These calculated values have been blurred a little, so none is exact

approximate HSE06 run on wurtzite GaN [P63mc], O at a site normally held by N immediately neighbouring an extra N atom between lattice sites (remark: O_N–N_i(-2) has rearranged away from the named sites) finished: 0/-2 level, VBM-referenced = 2.5 eV
approximate HSE06 run on β-Ga2O3, N at a site normally held by O next to a single N atom replacing O finished: +3/+2 level, VBM-referenced = 1.43 eV
approximate HSE06 run on 4H-SiC [P63mc], first-neighbour pair formed by an extra H atom between lattice sites and O at an interstitial site finished: transition level above valence band (+1/-1) = 2.29 eV
approximate HSE06 run on monoclinic HfO2 [P21/c], Ca_Hf-In_Hf pair (remark: the host may rearrange around Ca_Hf–In_Hf(-1)) finished: ε(-1/-3) above the valence band maximum = 1.54 eV